Crystal  Symmetry  Theory  Result
orthorhombic Zn9Co2Zr3  Immm  ML-r2SCAN  plasma energy ħω_p 2.59 eV
orthorhombic MnSmB4  Cmce  ML-r2SCAN  plasma energy ħω_p 1.96 eV
orthorhombic Ga7Al2Hf  Cmmm  ML-r2SCAN  plasma energy ħω_p 5.55 eV
Y4InS3  P-6m2  ML-r2SCAN, from the Fermi surface  ⟨ħω_p⟩ 3.09 eV